a-Hf<sub>30.4</sub>Al<sub>5.4</sub>O<sub>55.3</sub>N<sub>9</sub>; ML-r2SCAN with HSE06's shift (remark: a learned potential made the glass; this method failed a lab check); predicted Tauc gap 4.3 eV
Mn4Ag2HF11 in I213; ML-r2SCAN+U; formation energy -2.4 eV per atom
strontium palladium oxide (Sr<sub>6</sub>Pd<sub>5</sub>O<sub>15</sub>) in C2, H at an interstitial site (H<sub>i</sub>); ML-HSE (remark: further charges may be stable); transition level above valence band (+1/0) 1.6 eV
In0.5Ga0.5Sb/InP on In0.125Al0.875Sb(001); ML-HSE06+SOC (remark: this method failed a lab check); hole barrier from the first layer into the second 0.8 eV
Cu<sub>2</sub>Ge<sub>5</sub>Ni<sub>6</sub>Si<sub>2</sub>(011) slab in Pmmn; ML-r²SCAN; work function 4.8 eV
CHAgO<sub>2</sub>(120) slab in Pccn; ML-r2SCAN+rVV10; ionization potential 5.7 eV
zirconium beryllium nitride (Zr<sub>2</sub>BeN<sub>3</sub>) in Cmcm, neutral vacant N site (VN), N-rich limit; ML-r²SCAN; formation energy 3.3 eV
Mo<sub>3</sub>Ga intermetallic in Pm-3n; ML-GGA-PBEsol; bulk modulus 251 GPa